Task: estimate the ML-DFT-r2SCAN result for Y6WO12 (R-3).
Answer: compression modulus 157 GPa